# Estimates from a network trained on simulations for real and hypothetical materials

Y3PdSn3 [C2/m] by ML-r²SCAN → Drude plasma energy ħΩ_p 2.38 eV
Ti2IrHg2 [I4/mmm] by ML-r²SCAN → Drude plasma energy ħΩ_p 3.75 eV
Mg2Cu4Zn3 [Cmce] by ML-r²SCAN → Drude plasma energy ħΩ_p 6.26 eV
In32Cu4Bi21As3 [Pm] by ML-r2SCAN+rVV10 → Drude plasma energy ħΩ_p 2.44 eV